# Output of a DFT surrogate for known or invented materials (not simulated directly)

We ran ML-r2SCAN on Ca2TiIr3 (P63/mmc, No. 194) and found that its width of the hyperbolic region is 0.000 eV. When Ti2FeMo9 (P4/mmm, No. 123) is calculated with ML-r2SCAN, the imaginary part of the interband dielectric function at 1 eV is 64. We ran ML-r2SCAN on Al2Pd9Pt (P4/mmm, No. 123) and found that its bandgap calculated with spin–orbit coupling (SOC) is 0.00 eV. When K4Au2BiAs (Amm2) is calculated with ML-r2SCAN, the bandgap calculated with spin–orbit coupling (SOC) is 1.06 eV. When Y4GeBi2Te7 (P-3m1) is calculated with ML-r2SCAN, the highest LO frequency of the IR-active modes is 195 cm^-1. We ran ML-r²SCAN+rVV10 with HSE06 band edges on a CaZn2P2(10-11)/CuRhO2(01-12) stack and found that its conduction-band offset (CaZn2P2 minus CuRhO2) is 0.14 eV. We ran ML-r²SCAN+U on Zn2Mn(AsO4)2 (P-1, No. 2) and found that its site magnetic moment (max.) is 4.2 μB. When Mg on Na's site in NaLiF2 (I4/mcm) (in the growth that favours it most) is calculated with ML-r²SCAN with HSE06 band edges (remark: further charges may be stable), the defect formation energy of the -1 charge state for EF at the valence band edge is 10.77 eV. We ran ML-r²SCAN shifted to the HSE06 gap with spin–orbit coupling on Na4Y3ScO8 (R-3m, No. 166) and found that its ordinary refractive index at 589 nm is 1.89. We ran ML-r²SCAN+rVV10 on BaAl2Se4 (I422, No. 97) and found that its SOC-corrected cohesive energy is 4.35 eV/atom. When Mg2P3Br (C2/c, No. 15) is calculated with ML-r²SCAN+rVV10, the bandgap calculated with spin–orbit coupling (SOC) is 1.74 eV. We ran ML-r2SCAN on NdNi2GeSn (I4mm, No. 107) and found that its L* value is 70.0. When interstitial Li (Li_{i}) in Ca2Ge (Pnma, No. 62) is calculated with ML-HSE06 (remark: further charges may be stable), the (+1/0) thermodynamic transition level below the conduction band edge is 0.01 eV. We ran ML-r2SCAN on LaRuBi4 (Pmma, No. 51) and found that its imaginary part of the interband dielectric function at 1 eV is 31.7. When the (113) face of Y2IrIn8 (P4/mmm, No. 123) is calculated with ML-r2SCAN, the mean in-plane tensile surface stress is 1.92 N/m. We ran ML-r²SCAN+rVV10 on Ni3ZnTe8 (C2/m) and found that its reflectance (λ = 650 nm) is 66.5 %. When Cu2SePd (P-6m2, No. 187) is calculated with ML-PBEsol, the net magnetization is 0.000 μB per atom. We ran ML-r²SCAN+rVV10 on AgTcO4(001) covered by K2PdCl4(111) and found that its dipole potential step across the interface is -0.68 eV. We ran ML-r2SCAN on Sr2Au3ZnSn4 (P-4m2, No. 115) and found that its imaginary part of the interband dielectric function at 2 eV is 16.0. We ran ML-r2SCAN on CuPdMgGa (Pmmm, No. 47) and found that its imaginary part of the interband dielectric function at 3 eV is 10.5. We ran ML-HSE06 on a Sn dopant on a Bi site (Sn_{Bi}) in LaBiO4 (C2/c, No. 15) (remark: further charges may be stable) and found that its (0/−1) thermodynamic transition level below the conduction band edge is 1.27 eV. We ran ML-r2SCAN on MgZnK2F6 (Fm-3m, No. 225) and found that its average sound velocity is 3.80 km s⁻¹. We ran ML-r²SCAN+U+rVV10 on LiRb2CoCl5 (I4/mcm, No. 140) and found that its calculated density is 2.91 g/cm³. We ran ML-r2SCAN on CeZrC2 (I41/amd, No. 141) and found that its Debye temperature from the mean phonon frequency is 552 K.